ML estimates for real and hypothetical materials (not calculations).

We ran ML-DFT (r2SCAN) on a largely disordered AlSi/HfO2 gate stack (remark: a learned potential made the glass) and found that its rigid work of separation is 2.58 J/m^2.
When a Ni3Sc/HfO2 gate stack, interfacial oxygen 7 nm⁻² is calculated with ML-DFT (r2SCAN) (remark: a learned potential made the glass), the rigid work of separation is 3.85 J/m^2.
We ran ML-DFT (r2SCAN) on a crystalline ZrW/ZrO2 gate stack (remark: a learned potential made the glass) and found that its rigid work of separation is 4.08 J/m^2.
We ran ML-DFT (r2SCAN) on a crystalline W3ZrN4/Al2O3 gate stack, interfacial oxygen 2 nm⁻² (remark: a learned potential made the glass) and found that its rigid work of separation is 1.91 J/m^2.